Machine-learned estimates follow: all values approximate what the named method would give, and none is a calculation or measurement. Some random noise has been added.

For the interfacial work of separation (both surfaces relaxed, impurity retained by the one that binds it more strongly) of Mo(110) in contact with ZrO₂(210) (polar orthorhombic hafnia structure) across an interface containing N at 0.22 monolayer coverage (remark: this method failed a lab check: a work of adhesion's change between two substrates), surrogate r2SCAN+rVV10 yields about 1.5 J/m2.
As for the first-neighbour pair formed by As at a site normally held by Se and C at a site normally held by Se in MoSe₂ monolayer (remark: all defects neutral), the defect-pair binding energy with surrogate HSE06 comes out at 0.75 eV.
The surrogate HSE06 result for the total complex binding energy (summed formation energies of the neutral constituents minus that of the neutral cluster) of the SnSiV cluster in diamond-cubic germanium (Fd-3m) is about 1.0 eV.
Here the relaxed separation work (lower of the values for leaving the impurity on the film or on the substrate) for HfO₂(101) (tetragonal zirconia structure) covered first with Zr at a coverage of 2/3 ML and then with Ag(111) (remark: this method failed a lab check: a work of adhesion's change between two substrates) is given by surrogate r2SCAN+rVV10 as 2.7 J/m2.
